Machine-learning estimates, not calculations

* Pt (110)/Ca2Ge (001) stack: ML-estimated r²SCAN+rVV10 (remark: this method failed a lab check: work of separation) work per unit area to separate the interface into two free surfaces 3.6 J/m²
* Ti2O (01-11)/TaP (103) stack: ML-estimated r²SCAN+rVV10 work per unit area to separate the interface into two free surfaces 3.1 J/m²
* Ta2B (001)/ScPt (110) stack: ML-estimated r²SCAN+rVV10 work per unit area to separate the interface into two free surfaces 3.6 J/m²
* Na (110)/WSe2 (0001) stack: ML-estimated r²SCAN+rVV10 (remark: this method failed a lab check: work of separation) work per unit area to separate the interface into two free surfaces 0.6 J/m²
* Ca (111)/Al-terminated AlB2 (0001) interface: ML-estimated r²SCAN+rVV10 (remark: this method has passed no lab check, and failed one on pairs that react) reversible work per unit area to separate the interface into two free surfaces 1.5 J/m²
* In4Se3 (010)/LaYO3 (001) stack: ML-estimated r²SCAN+rVV10 work per unit area to separate the interface into two free surfaces 0.6 J/m²
* HfRu (100)/Mo (100) stack: ML-estimated r²SCAN+rVV10 work per unit area to separate the interface into two free surfaces 6.8 J/m²
* BaNiF6 (10-10)/CuAlTe2 (110) stack: ML-estimated r²SCAN+rVV10 work per unit area to separate the interface into two free surfaces 0.8 J/m²
* AlTi4N3 (0001)/Zn (0001) stack: ML-estimated r²SCAN+rVV10 work per unit area to separate the interface into two free surfaces 3.3 J/m²
* NbAs2 (001)/CrB (111) stack: ML-estimated r²SCAN+rVV10 work per unit area to separate the interface into two free surfaces 3.4 J/m²
* FePd (101)/PtS (100) stack: ML-estimated r²SCAN+rVV10 (remark: this method failed a lab check: work of separation) work per unit area to separate the interface into two free surfaces 2.3 J/m²